Ge<sub>2</sub>MoPtTe<sub>6</sub> (P-3) was studied in ML-r²SCAN+rVV10, where its estimated band gap equals 0.22 eV.